Crystal & Space group & Case & Functional & Remark & Result \\
\hline
two-layer CoO$_{3}$ & - & - & ML-r2SCAN+rVV10 & this method failed a lab check & work of separation 0.42 J/m² \\
KTlZnB2O5 & P-1 & - & ML-HSE06 & - & estimated band gap 4.7 eV \\
Co$_{4}$YbAs$_{2}$ & P4$_{2}$/mnm & - & ML-r2SCAN & - & phonon-limited resistivity at 300 K 42 μΩ cm \\
Ru$_{2}$RhSc & P4/mmm & - & ML-r2SCAN & - & bulk modulus 217 GPa \\
SnAuSr & F-43m & (1 0 0) slab & ML-r2SCAN & - & surface energy 0.6 J/m2 \\
P$_{2}$Se & Pm & - & ML-r2SCAN+rVV10 & - & hole mass 0.7 m_e \\
Rh2SnSb2 & P63/mmc & (10-10) surface & ML-r2SCAN & - & surface energy 0.9 J/m2 \\
Sn (100) contact to monolayer SnSe & - & - & ML-r2SCAN+rVV10 & - & unrelaxed work of separation 0.6 J/m² \\